Estimated by a model fitted to DFT

YAg (100) [Pm-3m]/BeSe (100) [F-43m] junction / estimated r2SCAN+rVV10 (remark: this method failed a lab check: work of separation) / work of separation: 2.13 J/m²
Ir(111) on B-ended ZrB2(0001) (aluminium diboride structure) / estimated r2SCAN+rVV10 (remark: this method has passed no lab check, and failed one on pairs that react) / work of separation: 5.03 J/m²
Ir (100) [Fm-3m]/LaS (100) [Fm-3m] junction / estimated r2SCAN+rVV10 / work of separation: 2.95 J/m²
CaAg (010) [Cmcm]/Co₂FeAl (111) [Fm-3m] junction / estimated r2SCAN+rVV10 / work of separation: 2.35 J/m²
YbSi₂ (10-11) [P6/mmm]/ZrTe₅ (021) [Cmcm] junction / estimated r2SCAN+rVV10 / work of separation: 1.02 J/m²
VP (10-10) [P6₃/mmc]/CuAl (10-1) [C2/m] junction / estimated r2SCAN+rVV10 / work of separation: 2.17 J/m²
Mo(110) on NiGe(111) (MnP structure) / estimated r2SCAN+rVV10 (remark: this method has passed no lab check, and failed one on pairs that react) / work of separation: 4.13 J/m²
Pd (100) [Fm-3m]/BiTaO₄ (010) [Pnna] junction / estimated r2SCAN+rVV10 (remark: this method failed a lab check: work of separation) / work of separation: 0.82 J/m²
Nb₂C (100) [Pnma]/K₂HgO₂ (001) [I4/mmm] junction / estimated r2SCAN+rVV10 (remark: this method failed a lab check: work of separation) / work of separation: 2.61 J/m²
Pnma TiSi(001) on I4/mcm W5Si3(110) / estimated r2SCAN+rVV10 / work of separation: 3.77 J/m²
BiVO₄ (110) [C2/c]/CaZn₂As₂ (10-11) [P-3m1] junction / estimated r2SCAN+rVV10 / work of separation: 0.71 J/m²
KAlF₄ (001) [P4/mbm]/LiNbO₂ (0001) [P6₃/mmc] junction / estimated r2SCAN+rVV10 / work of separation: 1.08 J/m²
Immm Li2PdO2(011) on P-3m1 Cs2PtC2(10-10) / estimated r2SCAN+rVV10 / work of separation: 0.33 J/m²
Cu (111) [Fm-3m]/Ga (100) [Cmce] junction / estimated r2SCAN+rVV10 / work of separation: 2.58 J/m²
Pd₄Se (100) [P-42₁c]/Ba₃V₂O₈ (01-12) [R-3m] junction / estimated r2SCAN+rVV10 (remark: this method failed a lab check: work of separation) / work of separation: 0.92 J/m²
Fm-3m TaN(100) on P63/mmc Tl(0001) / estimated r2SCAN+rVV10 / work of separation: 1.02 J/m²
TiN(001) on TiSi-ended Ti5Si3(10−11) (Mn5Si3 structure) / estimated r2SCAN+rVV10 (remark: this method has passed no lab check, and failed one on pairs that react) / work of separation: 1.85 J/m²
Ge₂ON₂ (110) [Cmc2₁]/BiAlO₃ (11-20) [R3c] junction / estimated r2SCAN+rVV10 / work of separation: 2.13 J/m²
Mg₃NF₃ (100) [Pm-3m]/SrO (100) [Fm-3m] junction / estimated r2SCAN+rVV10 / work of separation: 0.67 J/m²
Zr₃Si (100) [P4₂/n]/CaF₂ (110) [Fm-3m] junction / estimated r2SCAN+rVV10 (remark: this method failed a lab check: work of separation) / work of separation: 1.29 J/m²
Pd(111) on MoC(10−11) (tungsten carbide structure) / estimated r2SCAN+rVV10 (remark: this method has passed no lab check, and failed one on pairs that react) / work of separation: 4.09 J/m²
IrSi (010) [Pnma]/Ca₂Pt₃O₈ (0001) [R-3m] junction / estimated r2SCAN+rVV10 (remark: this method failed a lab check: work of separation) / work of separation: 0.69 J/m²
Cu₂GeTe₃ (121) [Imm2]/MoO₂ (010) [P2₁/c] junction / estimated r2SCAN+rVV10 / work of separation: 0.49 J/m²
Ta (110) [Im-3m]/NiB (111) [Cmcm] junction / estimated r2SCAN+rVV10 / work of separation: 5.1 J/m²
SiC (111)B [F-43m]/Tl₂PtCl₆ (111) [Fm-3m] junction / estimated r2SCAN+rVV10 / work of separation: 0.9 J/m²
TaAs (103) [I4₁md]/Pd₃Te₂ (021) [Cmcm] junction / estimated r2SCAN+rVV10 / work of separation: 1.87 J/m²
P63/mmc Zn(0001) on Pm-3m LuMg(111) / estimated r2SCAN+rVV10 / work of separation: 2.35 J/m²
P6222 NbSi2(0001) on P6/mmm LaZn5(10-10) / estimated r2SCAN+rVV10 / work of separation: 2.93 J/m²
HfGe₂ (010) [Cmcm]/SrRuO₃ (010) [Pnma] junction / estimated r2SCAN+rVV10 / work of separation: 4.45 J/m²
Cu (111) [Fm-3m]/Te₃SeO₈ (001) [P-1] junction / estimated r2SCAN+rVV10 (remark: this method failed a lab check: work of separation) / work of separation: 0.45 J/m²
P63/mmc Ta2GaC(0001) on P-3m1 Ge2As2Te5(0001) / estimated r2SCAN+rVV10 (remark: this method failed a lab check: work of separation) / work of separation: 2.11 J/m²
Ru₇B₃ (0001) [P6₃mc]/Bi₄Se₃ (0001) [R-3m] junction / estimated r2SCAN+rVV10 / work of separation: 2.63 J/m²